Approximate values from a learned model for materials that may not exist.

| Compound | Space group | Theory | Bulk modulus [GPa] |
|---|---|---|---|
| La6Gd6Bi5As5S2 | P4mm | ML-DFT-r2SCAN | 65 |
| Mo2GeN | P-6m2 | ML-DFT-r2SCAN | 246 |
| V3O4I2 | Pmn21 | ML-r²SCAN+U | 48.0 |
| Ag5B3 | I4/mcm | ML-DFT-r2SCAN | 118 |
| RbSr4O5 | Immm | ML-r²SCAN+rVV10 | 72 |
| CuCdZnTe3 | C2/m | ML-r²SCAN+rVV10 | 40.2 |
| BaNiCaMoO6 | F-43m | ML-DFT-PBEsol | 149 |
| Sr3Ir3Ag | Cmcm | ML-DFT-r2SCAN | 76 |
| ordered LuHf2.5Zr0.5Zn3Pd2 | Pm-3 | ML-DFT-r2SCAN | 122 |
| La2C2S | C2/c | ML-DFT-r2SCAN | 76 |
| Th6Ni2Sn | Immm | ML-DFT-r2SCAN | 71 |
| ordered Hf0.25Zr0.75Sn | Pm | ML-DFT-r2SCAN | 104 |
| RbFe(CO3)(SeO3) | P31c | ML-r²SCAN+U+rVV10 | 48.4 |
| ZnHW6O12 | C2/m | ML-DFT-r2SCAN | 158 |
| Ho3Fe2NiC3 | P42/mmc | ML-DFT-r2SCAN | 133 |
| Li2CuSnTe4 | I-42m | ML-r²SCAN+rVV10 | 32.6 |